Surrogate-model predictions

zinc-blende GaP, Li_Ga-N_P complex by ML-predicted HSE06 → binding energy of the neutral pair 0.68 eV
4H-SiC, C-on-Si substitution immediately neighbouring K on the Si sublattice by ML-HSE06 → E_B (neutral) 1.44 eV
wurtzite AlN (P63mc), C_N-Cl_N complex by estimated HSE06 → binding energy in the neutral charge state 3.82 eV
α-quartz SiO2 (P3221), single Cu interstitial directly beside an interstitial C atom by ML-predicted HSE06 → binding energy with pair and constituents neutral 3.89 eV
bixbyite In2O3 (Ia-3), complex of beryllium substituting for indium and calcium at an indium site by estimated HSE06 → binding energy (attraction positive) for Be_In(+1) + Ca_In(+1) → Be_In–Ca_In(+2) 1.06 eV
zinc-blende GaSb, F-on-Sb substitution with Ti occupying one Ga site as its nearest neighbour by estimated HSE06 → neutral binding energy 0.92 eV
β-Si3N4, first-neighbour pair formed by an extra K atom between lattice sites and O occupying one N site by ML-predicted HSE06 → pair binding energy at total charge -2 2.34 eV
wurtzite GaN, Re at a Ga site beside substitutional P on the N sublattice by estimated HSE06 → complex binding energy with E_F at the valence band's top 0.1 eV
Cu2O (Pn-3m), B occupying one Cu site in the first coordination shell of F at an interstitial site by surrogate HSE06 → pair binding energy (B_Cu(+1) + F_i(-1) → B_Cu–F_i(0)) 1.13 eV
alpha-quartz GeO2, La on Ge's site next to interstitial Cu by ML-estimated HSE06 → binding energy of the pair in charge state +1 1.57 eV
rutile TiO2 (P42/mnm), F-on-O substitution as a nearest neighbour of interstitial Ni by ML-estimated HSE06 → binding energy (positive if they attract) (F_O(0) + Ni_i(0) → F_O–Ni_i(0)) 0.11 eV
Si2N2O (Cmc21), In_Si-Mg_Si pair by ML-predicted HSE06 → equilibrium binding energy at mid-gap -1.5 eV
zinc-blende CdTe (F-43m), interstitial C next to interstitial Cl by ML-predicted HSE06 → energy gain upon C_i(0) + Cl_i(-1) → C_i–Cl_i(-1) 0.47 eV
zinc-blende GaAs (F-43m), Ga vacancy immediately neighbouring the K_i defect by estimated HSE06 → binding energy (positive if they attract) (Fermi level at the valence band's top) 0.49 eV
monoclinic ZrO2, N substituting for O immediately neighbouring a vacant Zr site by surrogate HSE06 → binding energy, neutral complex from neutral partners 4.47 eV
zinc-blende ZnS, Be_Zn-N_S pair by ML-predicted HSE06 → energy released by the reaction Be_Zn(+1) + N_S(0) → Be_Zn–N_S(+1) 0.64 eV